compound; symmetry; system; method; remark; result
Zr3Rh2Au3; P-62m; -; ML-DFT-r2SCAN; -; reflectivity (550 nm) 47.5 %
orthorhombic MgHgSnO4; Imma, orthorhombic; (110) surface plane, from the bulk band edges; ML-r2SCAN+U; -; E_vac − E_CBM 5.00 eV
monoclinic MgHg2O2; C2/m, monoclinic; -; ML-DFT-r2SCAN; -; theoretical density 9.5 g/cm^3
hexagonal BaAlGe2Pt7; P-62m, hexagonal; -; ML-DFT-r2SCAN; -; rms band velocity at the Fermi level 5.15 ×10⁵ m/s
tetragonal Cu9SbAs2S12; I-42m, tetragonal; -; ML-DFT-r2SCAN; -; energy of zero-point lattice vibrations 35.9 meV atom⁻¹
monoclinic Si6Sn4Pd; C2, monoclinic; at T = 300 K; ML-DFT-r2SCAN; -; ρc_v 1.56 MJ/(m³ K)
amorphous FeNbB (atomic ratio Fe:Nb:B = 76:9:15); -; -; ML-DFT-r2SCAN; a learned potential made the glass; average bond length 2.542 angstrom
hexagonal AlN; P63mc, hexagonal; Si(N) center, growth conditions most conducive to defect formation; ML-r2SCAN with HSE06 band edges; further charges may be stable; E_f(q = +2, E_F = E_VBM) 2.09 eV
Hf3HgN; Cmcm; -; ML-DFT-r2SCAN; -; Ranganathan–Ostoja-Starzewski anisotropy index 0.207
hexagonal La(ClO4)3; P63/m, hexagonal; -; ML-r2SCAN shifted to the HSE06 gap; -; direct-transition absorption onset at α = 1 × 10⁴ cm⁻¹ 7.11 eV
tetragonal SrGaSn5; P4/m, tetragonal; -; ML-DFT-r2SCAN; -; stiffness coefficient c11 58 GPa
orthorhombic SiP; Cmc21, orthorhombic; N(P) center, growth conditions most conducive to defect formation; ML-r2SCAN+rVV10 with HSE06 band edges; further charges may be stable; E_f(q = 0, E_F = E_VBM) 1.52 eV
tetragonal YTa3Ag3Pd2; I4mm, tetragonal; -; ML-DFT-r2SCAN; -; negative ratio of transverse to axial strain 0.341
YSc3(BO3)4; R32; -; ML-r2SCAN+SOC; -; r²SCAN energy gap with spin-orbit interaction 5.10 eV
rhombohedral GaFeCu14Ir2Pt3; R-3m, rhombohedral; -; ML-DFT-r2SCAN; -; net magnetic moment μ 0.001 μ_B/atom
orthorhombic IrPd2Fe4; Cmmm, orthorhombic; -; ML-DFT-r2SCAN; -; DOS at the Fermi level (SOC included) 0.600 per eV per atom
hexagonal Al15V3SbCN13; P-6m2, hexagonal; -; ML-DFT-r2SCAN; -; average sound speed v_avg 5.76 km s⁻¹
triclinic Ti3NbO8; P-1, triclinic; -; ML-r2SCAN+U; -; E 236 GPa
orthorhombic Zn3Ta2O7; Cmmm, orthorhombic; -; ML-r2SCAN+rVV10; -; 700–1350 nm absorption cross section per volume of a sphere in water in the small-particle limit 14.0 μm²/μm³
monoclinic NaBrF6; C2/m, monoclinic; -; ML-DFT-r2SCAN; -; energy separation ΔE to the next valence band 1.647 eV
rhombohedral Hg3Ga2Se6; R3, rhombohedral; -; ML-r2SCAN+rVV10; -; phonon free energy at 600 K -224 meV atom⁻¹
orthorhombic YIn3Zn8; Pmma, orthorhombic; -; ML-DFT-r2SCAN; -; 400–700 nm absorption cross section per volume of a sphere in water in the small-particle limit 7.89 μm²/μm³
monoclinic Mn26H21I2N2Cl7; P21, monoclinic; -; ML-r2SCAN+rVV10; -; valence band DOS mass 7.4 m_0
tetragonal ZnMn3Te4; P-4m2, tetragonal; at T = 300 K; ML-r2SCAN+rVV10; -; median relaxation time of heat-carrying phonons 96 ps
Ba2Ge11O24; P1; -; ML-DFT-r2SCAN; -; highest figure of merit for piezoelectric energy harvesting 0.90 GPa
orthorhombic Cs2CrTe3; Cmcm, orthorhombic; -; ML-r2SCAN+rVV10; -; predicted band gap in the presence of spin-orbit coupling 0.01 eV
orthorhombic La2Ni4AgIn3; Cmmm, orthorhombic; -; ML-DFT-r2SCAN; -; imaginary dielectric function ε_2(633 nm) 16.4
Zn0.5625Cd0.4375Se/Hg0.125Zn0.4375Cd0.0625Mg0.375Se heterostructure, pseudomorphic on InP(001); -; -; ML-HSE06+SOC; -; predicted band gap of the second layer 2.09 eV
monoclinic K2FeO2; P21/c, monoclinic; -; ML-r2SCAN+U; -; phonon free energy at 1000 K -346 meV atom⁻¹
tetragonal In4As3Ir3Pb4Se2; I-42m, tetragonal; -; ML-r2SCAN+rVV10; -; Im ε_inter at ħω = 1.25 eV 14.8
monoclinic Bi2W3O12; C2/c, monoclinic; at T = 300 K; ML-DFT-r2SCAN; -; median relaxation time of heat-carrying phonons 3.99 ps
monoclinic V6NSe2; C2/m, monoclinic; -; ML-DFT-r2SCAN; -; T_MF 313 K